Ba₃PtSr(10-1) surface in #12 / ML-r2SCAN / surface energy σ 0.31 J m-2
La(001) on CdF2(111) (fluorite structure) / ML-r2SCAN+rVV10 with HSE06 band edges / electron Schottky barrier -0.01 eV
zirconium hafnium tungsten oxide glass (Zr₀.₃₅Hf₀.₃₄W₀.₃₁O₂.₃₁) / ML-r2SCAN+rVV10 (remark: a learned potential made the glass) / modulus of elasticity in tension 89 GPa
Al₄Ca₃Si₂ in #33 / ML-r2SCAN / bulk elastic modulus 56 GPa
hafnium silicon aluminum oxide glass (Hf₀.₆Si₀.₃₁Al₀.₀₉O₁.₉₅₅) / ML-r2SCAN+rVV10 (remark: a learned potential made the glass) / formation energy relative to the pure elements -3.41 eV atom⁻¹
CsHoS₂ in #166 / ML-r2SCAN+rVV10 (remark: without LO-TO splitting) / highest-frequency Γ mode without LO–TO splitting 280 1/cm
amorphous Y71Hf14N15 at 3.011 g/cm³ / ML-r2SCAN+rVV10 (remark: a learned potential made the glass) / modulus of elasticity in tension 91 GPa
BrCl₁₁Ni₁₂O₆ in #4 / ML-r2SCAN / bulk elastic modulus 60 GPa
Cl₉CsRb₂Sb₂ in #164 / ML-r2SCAN+rVV10 / electron band mass 0.57 mₑ
La₂Pd₃Y in #123 / ML-r2SCAN / formation energy -0.81 eV atom⁻¹
BNi₄Tb(11-22) surface in #191 / ML-r2SCAN / fluorine adsorption energy calculated with the r²SCAN functional -2.11 eV
InGaAs₂(100) (P-4m2) [zincblende (110)]/Sb₂Se₃(100) (Pnma), fit 2 / ML-r2SCAN+rVV10 with HSE06 band edges / VBM of InGaAs₂ relative to Sb₂Se₃ 0.79 eV
Ca₄Ge₉Hf₆Pt₂Sc₃ in #8 / ML-r2SCAN / shear elastic modulus 58 GPa
InTaO₄ (indium tantalate) in #88 / ML-r2SCAN / total (electronic + ionic) dielectric constant 35.8
amorphous Ge2Y2O7 on 4H-SiC / ML-r2SCAN with hybrid band edges (remark: a learned potential made the glass; this method failed a lab check) / conduction band discontinuity (Ge₂Y₂O₇ relative to 4H-SiC) 0.22 eV
Rb2ZrSe3 in C2/m / ML-r2SCAN / electronic part of the relative permittivity at the r²SCAN level 5.46
silicon aluminum magnesium oxide glass (Si₀.₅₉Al₀.₃₄Mg₀.₀₇O₁.₇₆) / ML-r2SCAN+rVV10 (remark: a learned potential made the glass) / formation energy relative to the pure elements -3.02 eV atom⁻¹
IGTO glass (Sn:Ga:In = 72:21:7) / ML-r2SCAN+rVV10 (remark: a learned potential made the glass) / modulus of elasticity in tension 129 GPa
Ba26TmO26N in Fm-3m / ML-r2SCAN / shear elastic modulus 37.2 GPa
GeTe₄Tl₂Zn in #121 / ML-HSE06 / predicted VBM–CBM gap 0.55 eV
Sn in Cu at 800 K / ML-r2SCAN / ΔG_seg at grain boundaries -0.60 eV
AlBeHf₄V₆ in #164 / ML-r2SCAN / electron-phonon resistivity at 300 K 151 μΩ-cm
yttrium scandium silicon aluminum oxide glass (Y₀.₄₉Sc₀.₂Si₀.₁₇Al₀.₁₄O₁.₅₈₅) / ML-r2SCAN (remark: a learned potential made the glass) / energy of formation (E_form) -3.47 eV atom⁻¹
CuMg₄Pd in #97 / ML-r2SCAN / formation energy -0.30 eV atom⁻¹